Machine-learning estimates, not calculations

InGaZnO4 in P2/m, first-neighbour pair formed by the Na-on-Zn substitution and a single Sb atom replacing Zn, an ordered alloy; ML-predicted HSE06; defect-pair binding energy for Na_Zn(-1) + Sb_Zn(+1) → Na_Zn–Sb_Zn(0): 0.46 eV
zinc-blende GaAs, Ta_Ga-Cl_i pair; surrogate HSE06; E_B (neutral): 1.09 eV